# Approximate values from a learned model for real and hypothetical materials (not first-principles results)

Pt with C in solid solution (650 K) was studied in ML-DFT (r2SCAN), where its free energy change per solute atom on segregation from the bulk to grain boundaries equals -0.3 eV.
Within ML-DFT (r2SCAN), Pd in Al at 900 K is found to have a free energy change per solute atom on segregation from the bulk to grain boundaries of -0.4 eV.
Within ML-DFT (r2SCAN), Cr in Ni at 900 K is found to have a free energy change per solute atom on segregation from the bulk to grain boundaries of -0.2 eV.
Within ML-DFT (r2SCAN), Ag with Na in solid solution (400 K) is found to have a free energy change per solute atom on segregation from the bulk to grain boundaries of -0.3 eV.